Ba2VN4 (space group P21/m)
functional: ML-r²SCAN+rVV10
remark: without LO-TO splitting
highest phonon wavenumber at q = 0 (without LO–TO splitting): 1221 1/cm

CCaO3 (space group P2_1/c, no. 14)
functional: ML-r²SCAN+U, with HSE06's ε∞
low-frequency dielectric constant: 8.0